The numbers that follow are not calculations or measurements: all are machine-learned estimates of what the specified method would give. Some random noise has been added.

Here the interface segregation energy (lowest-energy interface site minus semiconductor bulk site) for the Ni interstitial located at the Ge(111)/ZrSi2 boundary (remark: an idealized interface) is given by surrogate r2SCAN as about -1.6 eV.
The short answer is that the surrogate HSE06 interstitial binding energy (relative to the existing neutral cluster and a distant neutral interstitial, positive if bound) for the complex formed when an extra Zn atom between lattice sites joins a vacancy whose nearest neighbours include three Se in germanium is 2.4 eV.
Method: surrogate r2SCAN; property: energy of segregation (dopant at the optimal interface site minus dopant in the semiconductor); structure: the BaGe/Si(111) heterointerface hosting the N_i defect (remark: an idealized interface); value: about -2.0 eV.
In surrogate HSE06, the binding energy (neutral pair relative to its separate neutral parts, positive if bound) associated with the nearest-neighbour pair of a single Al interstitial and one Re atom in place of a host Ge atom in SiGe, ordered as zinc blende (the real alloy is random) is 2.5 eV.
Note on an extra Zr atom between lattice sites adjacent to an interstitial F atom in rutile TiO2: defect binding energy (pair and separate parts all uncharged, positive means bound) with surrogate HSE06 is 3.82 eV.
The short answer is that the surrogate r2SCAN interfacial work of separation for the Os(0001)/C-ended WC(0001) (tungsten carbide structure) stack with a sheet density of 1.1e15 Mn atoms per cm² between the layers (remark: not checked against measurements) is about 4.44 J/m².
